Estimates, from a fitted model

Columns: ML-estimated T_m [K]; ML-estimated Debye temperature Θ_D [K]; ML-estimated formation energy [eV/atom]; ML-estimated isotropic shear modulus [GPa]
Cu₂O₄Si is 1477 479 -1.79 54
MnPtP is 1327 250 -0.60 51
AuLaO₉Si₃ is 1496 367 -2.78 35.2
Mg₉Rh₈Y₂₆ is 1144 231 -0.46 23.8
ZrSeF2 is 1395 307 -3.04 35.4
Ag₂Ti is 1330 277 -0.03 40.5
IMn is 1034 151 -0.51 11.1
P2₁ Cl₂F₂O₆Sn is 384 208 -0.65 8.9
Ga₆S₈Si is 1268 288 -0.95 23.5
Cc CsGaP2S6 is 925 195 -0.80 10.0
K₂S₆SnY₂ is 1317 243 -1.69 18.0
Nd₂₆Ru₈Sn₉ is 1289 187 -0.60 25.7
Ag₂CsSb is 906 125 -0.26 9.0
F-43m Ga3NP2 is 1611 476 -0.48 68
Hf₀.₉₂Te₀.₀₂Se₀.₉₈ is 2261 307 -1.30 70
Sn₁.₉₂Ge₂.₀₈P₂.₆₅ is 759 280 -0.09 30.4
Mo₀.₀₅V₀.₉₅Pt is 2067 388 -0.45 126
Br₃RbSn is 603 135 -1.33 7.8
Ag2SnBi2Te4S2 is 892 153 -0.25 14.6
NaRh₄Sm is 1657 277 -0.32 51
Ge3As2 is 769 298 -0.05 35.9
Cl₅LaRb₂ is 950 190 -2.53 9.6
K2CdGeS4 is 1104 226 -1.04 13.3
YSb12Ru4 is 1395 271 -0.33 52